formula; space group; system; functional; remark; result
SiO(SO3); #82; (301) surface plane, from the bulk band edges; ML-r2SCAN+rVV10; -; ionization potential (IP) 8.8 eV
RaSr2O3; #164; -; ML-r2SCAN, quasi-harmonic to first order; -; r2SCAN-calculated average linear thermal expansivity at T = 300 K 14 ppm/K
KAlSi3CS6; #160; -; ML-r2SCAN and r2SCAN+rVV10; -; total (electronic + ionic) dielectric constant 9
Ti3Al(10-10)/ScPdSb(110) interface; -; -; ML-r2SCAN+rVV10 with HSE06 band edges; this method failed a lab check; n-type Schottky barrier height 0.5 eV